Machine-learning estimates, not calculations

Q: What does ML-estimated r2SCAN+rVV10 give for Sc2C(01-11) on top of YB2(10-11)?
A: The separation work is 2.58 J m⁻².

Task: estimate the ML-estimated r2SCAN+rVV10 result for Pbam Y4C5(100) on Pnma MoGe2(001).
Answer: separation work 1.92 J m⁻²

Task: estimate the ML-estimated r2SCAN+rVV10 result for Pm-3m HfIr3(100) on Pnma Sr2Si(001) (remark: this method failed a lab check: work of separation).
Answer: separation work 3.27 J m⁻²

Q: What does ML-estimated r2SCAN+rVV10 give for CoGa(111) on top of LaPb3(100)?
A: The separation work is 2.66 J m⁻².

Q: What does ML-estimated r2SCAN+rVV10 give for BaH2(001) on top of Tl2PtCl6(111)?
A: The separation work is 0.58 J m⁻².

Task: estimate the ML-estimated r2SCAN+rVV10 result for Mo2C(010) on top of LaCuOS(101) (remark: this method failed a lab check: work of separation).
Answer: separation work 2.18 J m⁻²

Task: estimate the ML-estimated r2SCAN+rVV10 result for FeCo(110) on top of MgPd(110).
Answer: separation work 3.25 J m⁻²

Q: What does ML-estimated r2SCAN+rVV10 give for NbP(103) on top of BaO2(001) (remark: this method failed a lab check: work of separation)?
A: The separation work is 0.66 J m⁻².